Estimated by a model fitted to DFT

surrogate HSE06 run on monoclinic HfO2 (P21/c), Sc_Hf substitution beside arsenic replacing an oxygen atom finished: complex binding energy with E_F at the conduction band's bottom = -0.12 eV
estimated HSE06 run on 4H-SiC (P63mc), 1NN complex of an extra F atom between lattice sites with one Ru atom in place of a host C atom finished: energy released by the reaction Ru_C(+3) + F_i(-1) → Ru_C–F_i(+2) = 2.17 eV